# ML estimates for real and hypothetical materials (not calculations)

## Mg2CuAu9 (P4/mmm)
ML-DFT-r2SCAN results
permittivity at 633 nm (ε2): 4

## Ca4GdRu2O10 (Pmmm)
ML-DFT-r2SCAN results
interband ε2 (0.75 eV): 1.1